Output of a DFT surrogate for materials that may not exist

ML-r²SCAN run on amorphous As95Al5 oxide (remark: a learned potential made the glass) finished: formation energy = -1.8 eV/atom
ML-r²SCAN run on Ca₃B₂S₆ [C2/c], 300 K finished: isotopically pure lattice thermal conductivity = 1.6 W/(m K)
ML-r²SCAN run on ScPt3Ga2 [P-3m1], (10-10) surface finished: work function = 4.6 eV
ML-r²SCAN run on ZnPtP₂ [Pca2₁] finished: bulk modulus = 132 GPa